1. a-Zr0.92Ga0.08O1.96: ML-r2SCAN+rVV10 (remark: a learned potential made the glass) formation energy -3.6 eV/atom